* tetragonal BaSc5S8 (space group I-4, No. 82): ML-r²SCAN plasma energy ħω_p 1.37 eV
* I4/mmm CsAuCl3(100) on Fd-3m Ge(110), fit 4: ML-r2SCAN+rVV10 with HSE06 band edges valence band lineup (film measured from the substrate) -0.78 eV
* hexagonal Zr (space group P6/mmm, No. 191), dilute limit of Mn doping: ML-r²SCAN E_sol relative to the pure solute element 0.37 eV
* Fm-3m SrF2(110) on I-42d CdSiAs2(110): ML-r2SCAN+rVV10 with HSE06 band edges valence band lineup (film measured from the substrate) -5.36 eV
* CuIn2O4 (space group Fd-3m): ML-r²SCAN bulk resistivity at room temperature 57 uOhm cm
* Ba0.5Sr0.5Hf0.75Ti0.25O3/KSb0.25Ta0.75O3 interface, coherently strained to (001)-oriented SrTiO3: an ML model of a dielectric-dependent hybrid+SOC (remark: this method failed a lab check) valence band lineup (first layer measured from the second layer) 0.32 eV
* MgB2 on In2AsP(001): ML-r2SCAN with HSE06 band edges (remark: this method failed a lab check) barrier height Φ_Bn -0.26 eV
* film of PtCoO2(01-12) on Sb2AsS2(20-1): ML-r2SCAN+rVV10 (remark: this method failed a lab check) work of separation per unit area 0.83 J m⁻²
* film of InSe(0001) (P-6m2) on ZnSiO3(110): ML-r2SCAN+rVV10 with HSE06 band edges valence band lineup (film measured from the substrate) 3.19 eV
* monoclinic Mg2ZnS3 (space group Cc, No. 9), Li dopant on a Mg site (LiMg): ML-r2SCAN with HSE06 band edges (remark: further charges may be stable) E(0/-) - E_VBM 1.03 eV
* tetragonal TiFe6Be2Ga3 (space group P4mm, No. 99): ML-r²SCAN incompressibility 136 GPa
* Zn5V3O12F (space group P21/c): ML-r²SCAN (remark: without LO-TO splitting) highest phonon wavenumber at q = 0 (without LO–TO splitting) 947 cm^-1
* rhombohedral K4La3CeS8 (space group R-3m, No. 166): ML-r2SCAN+rVV10 (remark: without LO-TO splitting) highest phonon wavenumber at q = 0 (without LO–TO splitting) 256 cm^-1
* film of c-BN(100) on Ba4As2O(001): ML-r2SCAN+rVV10 with HSE06 band edges valence band lineup (film measured from the substrate) -1.64 eV
* Mn in Ti at 600 K: ML-r²SCAN intergranular segregation free energy -0.17 eV
* tetragonal Sr2RuGaN (space group P4/mmm, No. 123): ML-r²SCAN plasma energy ħω_p 4.36 eV